Predictions of a model fitted to DFT for materials that may not exist

Task: estimate the ML-r²SCAN result for HfAl2Zn3Ga2 (Imm2).
Answer: elastic modulus (E) 131 GPa

Task: estimate the ML-r²SCAN result for Na2PNbO4 (P-1).
Answer: elastic modulus (E) 101 GPa

Q: What does ML-r2SCAN+rVV10 give for AgCoTe2 (R-3m)?
A: The elastic modulus (E) is 56 GPa.

Task: estimate the ML-r²SCAN result for MnFeMg2 (Pmm2).
Answer: elastic modulus (E) 89 GPa

Task: estimate the ML-r2SCAN+rVV10 result for C9H7FN2O (P212121).
Answer: elastic modulus (E) 14.5 GPa

Task: estimate the ML-r²SCAN result for TaMo4 (R-3m).
Answer: elastic modulus (E) 312 GPa

Task: estimate the ML-r²SCAN result for LaSBr (Pbca).
Answer: elastic modulus (E) 62 GPa

Q: What does ML-r²SCAN give for La2MnN2 (I4/mmm)?
A: The elastic modulus (E) is 157 GPa.